Approximate values: calculated results with some random noise added.

Property: ΔEm for 3D migration; system: Zn diffusing interstitially in tetragonal strontium titanate (q = +2); approximate HSE06 hybrid DFT value: 0.61 eV.
The table lists the approximate HSE06 hybrid DFT pairing energy (positive if bound) for EF at the CBM for W on In's site next to a vacancy of In in bixbyite In2O3 (Ia-3) as about 4.26 eV.
Based on approximate r2SCAN meta-GGA, the energy of partitioning from InP into In₀.₅Al₀.₅As for Ge in place of Al or In at the interface of In0.5Al0.5As on InP(001) (1.43×10¹⁴ per cm²) is estimated at -0.09 eV.
This section concerns a pair made of a Sc substitutional on Zr and a Si substitutional on Zr in monoclinic zirconia (P2₁/c), whose acceptor level (−1/0) above Ev in approximate HSE06 hybrid DFT is about 0.67 eV.
The approximate r²SCAN+rVV10 with HSE06 band edges data give the hole barrier from Bi₂Te₃ into PbFI for a PbFI/Bi₂Te₃ van der Waals heterostructure (remark: this method failed a lab check: barrier for holes) as about 1.11 eV.
For the InSb₀.₁₈₇₅As₀.₈₁₂₅/In₀.₄₃₇₅Al₀.₅₆₂₅As₀.₅Sb₀.₅ heterojunction grown on GaSb(001), the hole barrier from InAs₀.₈₁₂₅Sb₀.₁₈₇₅ into In₀.₄₃₇₅Al₀.₅₆₂₅As₀.₅Sb₀.₅ expected from approximate HSE06+SOC is about 0.14 eV.
Property: electron barrier from AlAs₀.₁₈₇₅Sb₀.₈₁₂₅ into GaAs₀.₃₁₂₅Sb₀.₆₈₇₅; system: AlAs0.1875Sb0.8125/GaAs0.3125Sb0.6875 on InAs(001); approximate HSE06+SOC value: about -0.55 eV.
Approximate HSE06+SOC predicts the hole barrier from Al₀.₅Ga₀.₅Sb into GaSb for Al0.5Ga0.5Sb/GaSb on InAs(110) to be about -0.02 eV.
The predicted interfacial work of separation for the cubic C(100)/orthorhombic AlGaN₂(110) [wurtzite (10-10)] interface, using approximate r²SCAN+rVV10, is about 3.36 J m-2.
This section concerns the Mo Σ5(210) GB with interstitial S (site 2) and a vacancy (expanded site), whose segregation energy normalized by the number of defects in approximate r²SCAN (Ansatz, on a learned potential's structure, mesh ang: 32) is about -2.99 eV.
In approximate LDA (Quantum ESPRESSO, on a learned potential's structure), the segregation energy normalized by the number of defects associated with Cu Σ11(113) GB + S_Cu (loose site, 2× cell) is -0.09 eV.
Question: For a pair made of an Al substitutional on Zr and a W substitutional on Hf in HfZrO₄ (HZO) (Pc, compositionally ordered alloy), what is the acceptor level (−1/0) below Ec in approximate HSE06 hybrid DFT? Answer: 1.98 eV.
What does approximate r2SCAN meta-GGA give for the E_seg (relative to bulk Al₀.₅Ga₀.₅As) of Sc substituting for Al or Ga at the Al₀.₅Ga₀.₅As/GaAs(001) interface (0.78×10¹⁴ atoms/cm²)? about 0.1 eV.
